Surrogate-model predictions

Mo replacing Ga adjacent to S replacing N (Mo_Ga–S_N) in wurtzite GaN (P6_3mc, #186) was studied in estimated DFT-HSE06 (remark: shallow levels aren't counted), where its (+2/+1) level's depth below the conduction band minimum equals 1.41 eV.
Within estimated DFT-HSE06, Lu replacing Ga adjacent to an interstitial Be atom (Lu_Ga–Be_i) in cubic GaP (remark: shallow levels aren't counted) is found to have a (+2/0) level's depth below the conduction band minimum of 0.97 eV.
Mo on a lattice site adjacent to Te on a lattice site (Mo_Si–Te_Si) in Si-I was studied in ML-estimated DFT-HSE06 (remark: shallow levels aren't counted), where its (+1/0) level's depth below the conduction band minimum equals 0.17 eV.
Within ML-estimated DFT-HSE06, Be replacing Si adjacent to O replacing Si (Be_Si–O_Si) in 4H-SiC (P6_3mc, #186) (remark: shallow levels aren't counted) is found to have a (+1/0) level's depth below the conduction band minimum of 2.86 eV.
Within ML-DFT-HSE06, a Ga antisite on the O site adjacent to Li replacing Ga (Ga_O–Li_Ga) in monoclinic Ga2O3 (remark: shallow levels aren't counted) is found to have a (+1/-1) level's depth below the conduction band minimum of 0.62 eV.
Within surrogate DFT-HSE06, Ba replacing Al adjacent to an interstitial K atom (Ba_Al–K_i) in sapphire (Al2O3) (remark: shallow levels aren't counted) is found to have a (0/-2) level's depth below the conduction band minimum of 0.15 eV.
Within surrogate DFT-HSE06, W replacing Hf adjacent to an interstitial Cu atom (W_Hf–Cu_i) in monoclinic HfO2 (P2_1/c, #14) (remark: shallow levels aren't counted) is found to have a (+4/+3) level's depth below the conduction band minimum of 3.96 eV.
Within ML-DFT-HSE06, Cl replacing N adjacent to Te replacing N (Cl_N–Te_N) in w-AlN (remark: shallow levels aren't counted) is found to have a (0/-1) level's depth below the conduction band minimum of 0.06 eV.